Machine-learning estimates, not calculations

Q: What does ML-HSE06 give for the Al_In-La_Zn pair in InGaZnO4 (P2/m) (an ordered alloy)?
A: The binding energy (positive if they attract) (between neutral defects) is 0.23 eV.